Estimates only: a machine-learned model predicted what each named method would give, and no value below is a calculation or measurement. Some random noise has been added.

The binding energy E_b (positive if bound) for neutral defects obtained with ML-HSE06 for a substitutional bromine atom neighboring a molybdenum interstitial in Ge is 1.7 eV.
For the total association energy (energy released when the vacancy and all dopants come together, all species neutral) of a vacancy with two Se and one Zn on neighbouring lattice sites in α-germanium, ML-HSE06 yields 5.0 eV.
At the ML-r2SCAN+rVV10 level, the relaxed separation energy per unit area for the Mg(0001)/YSi(010) boundary decorated with a sheet density of 1.3e15 C atoms per cm² (remark: this method has passed no lab check, and failed one on pairs that react) is 1.21 J/m2.
For Ni<sub>2</sub>Si(100) coated with Sb(0001), with N impurities at 8.5e14 cm⁻² at the boundary (remark: this method has passed no lab check, and failed one on pairs that react), ML-r2SCAN+rVV10 gives the relaxed interfacial work of separation as 0.6 J/m2.
The ML-HSE06 result for the binding energy (positive if they attract) (between neutral defects) of the carbon–antimony complex (C_N–Sb_N) in beta-Si3N4 is 2.00 eV.
As for a layer of Ir(111) on a substrate of Ta<sub>2</sub>O<sub>5</sub>(110) with 10.9 O atoms per square nanometre sandwiched between them (remark: this method failed a lab check: a work of adhesion's change between two substrates), the interfacial work of separation with ML-r2SCAN+rVV10 comes out at about 0.4 J/m2.
The dopant segregation energy (best interface site relative to the semiconductor interior, negative if the interface is preferred) obtained with ML-r²SCAN for interstitial Cu at the interface that Ge(001) forms with TiB<sub>2</sub> (remark: an idealized interface) is about -2.0 eV.
When ZrMo<sub>2</sub> (relaxed from COD 1522745) on Si(001) with a substitutional As atom at the interface (remark: an idealized interface) is treated with ML-r²SCAN, the interface segregation energy is -1.35 eV.
With the ML-HSE06 functional, the E_bind (isolated defects minus complex) for neutral defects for the complex formed by interstitial vanadium and a native B interstitial in h-BN (P6_3/mmc) works out to 3.1 eV.
Next is the Ru(0001)/YF<sub>3</sub>(001) junction incorporating an amount of Mn equivalent to 1/2 ML (remark: this method failed a lab check: a work of adhesion's change between two substrates), where ML-r2SCAN+rVV10 puts the relaxed work of adhesion at 1.3 J/m2.
The value we adopt for the ML-HSE06 E$_b$ (neutral pair from neutral constituents, energy released on pairing) of a complex of a B dopant on a W site and a vacant S site in tungstenite (S$_2$W) (P6$_3$/mmc, hexagonal) is 1.5 eV.
If ML-r2SCAN+rVV10 is used for the Cr(110)/VC(001) stack with 9.1 atoms/nm² of P between the layers (remark: this method has passed no lab check, and failed one on pairs that react), the resulting relaxed film-substrate work of separation is about 0.9 J/m2.
Using ML-HSE06, we find that the pair binding energy for neutral pair from neutral constituents (positive means attraction) for Te on As's site next to Ti on In's site in CuAu-I ordered InGaAs2 (P-4m2, an ordered alloy) is 0.79 eV.
We consider an overlayer of Y(0001) on Ta-terminated Ta<sub>2</sub>B(001) with Mn at a coverage of 1.33 ML at the buried interface (remark: this method has passed no lab check, and failed one on pairs that react), for which the ML-r2SCAN+rVV10 work of separation (relaxed, with the impurity staying on whichever surface gives the lower energy) is 4.06 J/m2.
At the ML-HSE06 level, the vacancy-dopant cluster binding energy (amount by which the neutral cluster lies below all its isolated neutral parts) for a vacancy decorated with two Zn and one C on adjacent substitutional sites in Si-I is 3.92 eV.
